These calculated values have been blurred a little, so none is exact

* alpha-GaN, cadmium substituting for gallium paired with iron at a gallium site: approximate HSE06 +1/0 level, VBM-referenced -0.03 eV